Approximate values from a learned model for real and hypothetical materials

Na2HfSi2O7 [P-1], Nb on the Hf site by ML-r²SCAN with HSE06 band edges (remark: further charges may be stable) -> (0/1-) CTL above the VBM 5.35 eV
SrLaSbSe [R3m], Sb antisite on the Se site by ML-DD-RSH-CAM (remark: further charges may be stable) -> (0/1-) CTL above the VBM 0.00 eV
BiCuW2O8 [P-1], vanadium on the W site by ML-HSE06 (remark: further charges may be stable) -> (0/1-) CTL above the VBM 0.50 eV
Cd4TeS3 [I-42m], Te vacancy by ML-HSE06 (remark: further charges may be stable) -> (0/1-) CTL above the VBM 1.86 eV
SrLaAgSe2S [Cmcm], Li on the Sr site by ML-r²SCAN+rVV10 with HSE06 band edges (remark: further charges may be stable) -> (0/1-) CTL above the VBM 0.25 eV
Tl3Au5S4 [R-3m], S vacancy by ML-r²SCAN with HSE06 band edges (remark: further charges may be stable) -> (0/1-) CTL above the VBM 1.69 eV
TiSnO3 [P2_1/m], Nb on the Ti site by ML-DD-RSH-CAM (remark: further charges may be stable) -> (0/1-) CTL above the VBM 3.17 eV
LiCuAl2Te4 [I-42m], Li vacancy by ML-r²SCAN+rVV10 with HSE06 band edges (remark: further charges may be stable) -> (0/1-) CTL above the VBM 0.16 eV
ZrO2 (zirconia) [P2_1/c], C on the O site by ML-HSE06 (remark: further charges may be stable) -> (0/1-) CTL above the VBM 3.17 eV
KTlHgF6 [P312], S on the F site by ML-r²SCAN with HSE06 band edges (remark: further charges may be stable) -> (0/1-) CTL above the VBM 3.13 eV
CdSe (cadmium selenide) [F-43m], Ni on the Cd site by ML-r²SCAN with HSE06 band edges (remark: further charges may be stable) -> (0/1-) CTL above the VBM 1.64 eV
YScSe3 [C2/m], Mg on Sc's site by ML-HSE06 (remark: further charges may be stable) -> (0/1-) CTL above the VBM 0.00 eV
Sr3(BO3)As [P6_3/mmc], O antisite on the As site by ML-HSE06 (remark: further charges may be stable) -> (0/1-) CTL above the VBM 2.47 eV
Rb3PaTe4 [Cmmm], Pa on Te's site by ML-r²SCAN+rVV10 with HSE06 band edges (remark: further charges may be stable) -> (0/1-) CTL above the VBM 1.26 eV
Ag2MgTeS4 [I-4], Te vacancy by ML-r²SCAN with HSE06 band edges (remark: further charges may be stable) -> (0/1-) CTL above the VBM 1.00 eV
BaTe (barium telluride) [Fm-3m], N on the Te site by ML-HSE06 (remark: further charges may be stable) -> (0/1-) CTL above the VBM 1.43 eV
SrSnAs2 [Fdd2], interstitial As by ML-HSE06 (remark: further charges may be stable) -> (0/1-) CTL above the VBM 0.73 eV
Ca3TeO6 (calcium orthotellurate) [P2_1/c], C on the O site by ML-HSE06 (remark: further charges may be stable) -> (0/1-) CTL above the VBM 3.83 eV
Ag2W2O7 (silver ditungstate) [P-1], Ta on the W site by ML-DD-RSH-CAM (remark: further charges may be stable) -> (0/1-) CTL above the VBM 1.19 eV
Ga2GeSe [I-42d], Cr on the Ga site by ML-r²SCAN with HSE06 band edges (remark: further charges may be stable) -> (0/1-) CTL above the VBM 0.88 eV
Ca2CdO3 [I4/mmm], Ti on the Cd site by ML-DD-RSH-CAM (remark: further charges may be stable) -> (0/1-) CTL above the VBM 4.63 eV
CuAl3P2Se2 [P-4m2], Se vacancy by ML-r²SCAN with HSE06 band edges (remark: further charges may be stable) -> (0/1-) CTL above the VBM 1.07 eV
YAl3(BO3)4 (YAB) [R32], Be on the B site by ML-r²SCAN with HSE06 band edges (remark: further charges may be stable) -> (0/1-) CTL above the VBM 1.66 eV
Ca2Al2O5 [Fmmm], Li on Ca's site by ML-DD-RSH-CAM (remark: further charges may be stable) -> (0/1-) CTL above the VBM 1.79 eV
FeOF (iron oxyfluoride) [Pmmn], O antisite on the F site by ML-r²SCAN+rVV10 with HSE06 band edges (remark: further charges may be stable) -> (0/1-) CTL above the VBM 1.43 eV
ZnSnF6 (zinc hexafluorostannate) [R-3], Al on the Sn site by ML-DD-RSH-CAM (remark: further charges may be stable) -> (0/1-) CTL above the VBM 4.39 eV
In7GaO12 [C2/c], N on the O site by ML-HSE06 (remark: further charges may be stable) -> (0/1-) CTL above the VBM 1.80 eV
LuAsP4 [P2_1/m], Lu antisite on the P site by ML-HSE06 (remark: further charges may be stable) -> (0/1-) CTL above the VBM 0.66 eV
Ag2MgGeS4 [I-4], As on S's site by ML-DD-RSH-CAM (remark: further charges may be stable) -> (0/1-) CTL above the VBM 1.82 eV
MgSiAs2 (magnesium silicon arsenide) [I-42d], Al on the Si site by ML-r²SCAN with HSE06 band edges (remark: further charges may be stable) -> (0/1-) CTL above the VBM 0.06 eV
Cd2ZnTe2Se [Cmc2_1], vanadium on the Cd site by ML-r²SCAN+rVV10 with HSE06 band edges (remark: further charges may be stable) -> (0/1-) CTL above the VBM 2.14 eV
Ca2(Se2O5)(SeO3) [P-1], H on the O site by ML-HSE06 (remark: further charges may be stable) -> (0/1-) CTL above the VBM 3.05 eV